Properties predicted by machine learning for possibly hypothetical materials (not calculations).

formula	space group	system	theory	result
Cd₄TeSeS₂	I-42m	-	ML-r2SCAN+rVV10	Tr(κ_L)/3 of the isotopically pure material at 300 K (BTE, r2SCAN functional) 4.4 W/(m K)
Cd₄BeO₅	P1	300 K	ML-DFT-r2SCAN	isotopically pure lattice thermal conductivity 3.8 W/(m K)
Ca₂Zr₃O₈	C2/m	300 K	ML-DFT-r2SCAN	isotopically pure lattice thermal conductivity 6.4 W/(m K)
ZnSiHg₂S₅	P-1	temperature: 300	ML-r2SCAN+rVV10	Tr(κ_L)/3 of the isotopically pure material at 300 K (BTE, r2SCAN functional) 0.61 W/(m K)
Li₂PbSiTe₄	I-42m	temperature: 300	ML-r2SCAN+rVV10	Tr(κ_L)/3 of the isotopically pure material at 300 K (BTE, r2SCAN functional) 0.63 W/(m K)
ZnSiBi₃B₃O₁₂	P2₁/c	300 K	ML-r2SCAN+U	isotopically pure lattice thermal conductivity 1.67 W/(m K)
Ca2CuO2Cl2	I4/mmm	at 300 K	ML-DFT-r2SCAN	isotopically pure lattice thermal conductivity 3.8 W/(m K)
SrYScTe₄	P2/m	300 K	ML-r2SCAN+rVV10	isotopically pure lattice thermal conductivity 3.20 W/(m K)
BePO2N	Cc	at 300 K	ML-DFT-r2SCAN	isotopically pure lattice thermal conductivity 58 W/(m K)
SrRh2As2O7	R32	at 300 K	ML-DFT-r2SCAN	isotopically pure lattice thermal conductivity 2.98 W/(m K)
K₂Be(SeO₃)₂	R-3m	temperature: 300	ML-DFT-r2SCAN	Tr(κ_L)/3 of the isotopically pure material at 300 K (BTE, r2SCAN functional) 1.92 W/(m K)
Cu4HfO4	I-42m	at 300 K	ML-DFT-r2SCAN	isotopically pure lattice thermal conductivity 1.70 W/(m K)
Mg2Be7HgTe10	Amm2	-	ML-r2SCAN+rVV10	Tr(κ_L)/3 of the isotopically pure material at 300 K (BTE, r2SCAN functional) 5.6 W/(m K)
Sr2In3GaAs4	P3m1	at 300 K	ML-r2SCAN+rVV10	isotopically pure lattice thermal conductivity 3.7 W/(m K)
LiV(AlO₄)F	P-1	300 K	ML-r2SCAN+U	isotopically pure lattice thermal conductivity 5.6 W/(m K)
Cs₄Hg₃Mg₃Ge₂Se₁₂	P-1	temperature: 300	ML-DFT-r2SCAN	Tr(κ_L)/3 of the isotopically pure material at 300 K (BTE, r2SCAN functional) 0.274 W/(m K)
Ge₂BAs	I-42d	temperature: 300	ML-DFT-r2SCAN	Tr(κ_L)/3 of the isotopically pure material at 300 K (BTE, r2SCAN functional) 54 W/(m K)
K₄YGe₂Cl₂F₉	C2/c	300 K	ML-DFT-r2SCAN	isotopically pure lattice thermal conductivity 0.70 W/(m K)
Al₂TiO₅ (dialuminium titanium pentaoxide)	Cmcm	-	ML-DFT-r2SCAN	Tr(κ_L)/3 of the isotopically pure material at 300 K (BTE, r2SCAN functional) 10.6 W/(m K)
LiPbCl₃	Pnma	-	ML-r2SCAN+rVV10	Tr(κ_L)/3 of the isotopically pure material at 300 K (BTE, r2SCAN functional) 0.78 W/(m K)
La₂ZnZrO₆	R-3	temperature: 300	ML-DFT-r2SCAN	Tr(κ_L)/3 of the isotopically pure material at 300 K (BTE, r2SCAN functional) 1.87 W/(m K)
ZnCN2	Cmc21	temperature: 300	ML-DFT-r2SCAN	Tr(κ_L)/3 of the isotopically pure material at 300 K (BTE, r2SCAN functional) 6.8 W/(m K)
BaV₄O₉	P4/n	temperature: 300	ML-DFT-r2SCAN	Tr(κ_L)/3 of the isotopically pure material at 300 K (BTE, r2SCAN functional) 4.9 W/(m K)
Ba₃MnUPo₆	R-3c	300 K	ML-r2SCAN+rVV10	isotopically pure lattice thermal conductivity 0.87 W/(m K)